One useful number: La2Ge2S7 has an ML-estimated thermal conductivity of 1.84 W/(m K). One useful number: intermetallic NaAuMg (Cmcm, orthorhombic) has an ML-estimated thermal conductivity of 53 W/(m K). One useful number: BaC3O7 has an ML-estimated thermal conductivity of 2.66 W/(m K).